Compound  Symmetry  Case  Functional  Result
PtYAsO$_{6}$  P4$_{2}$nm  -  ML-r2SCAN  hydrostatic bulk modulus 204 GPa
Ba$_{4}$Ti$_{3}$O$_{10}$  Pbca  300 K  ML-r2SCAN  lattice thermal conductivity (c) 1.81 W/(m K)